Predictions of a model fitted to DFT for materials that may not exist (not first-principles results)

[ML-r2SCANh] In2BAs3O12 [#15]: low-frequency dielectric constant = 8
[ML-GGA-PBEsol] Ba2Ti2ZnB3C2N5 [#166]: K0 = 141 GPa
[ML-r2SCAN+rVV10 with HSE06 band edges] hexagonal GaN (10-10) on monoclinic TaON (100): valence band offset ΔEv (positive if lower in TaON) = 0.8 eV
[ML-r2SCAN+rVV10] double-layer AlSiSe3 (remark: this method failed a lab check): energy per unit area required to separate the layers = 0.25 J m⁻²